compound; space group; theory; result
hexagonal Ga₃Sc₁₀As₃; P6̄2m, no. 189; ML-r2SCAN; E_coh per atom 4.54 eV per atom
In0.3125Al0.375Ga0.3125As0.25Sb0.75/Al0.25Ga0.75Sb on InAs(001); -; ML-HSE06+SOC; estimated Eg(Al₀.₂₅Ga₀.₇₅Sb) 0.90 eV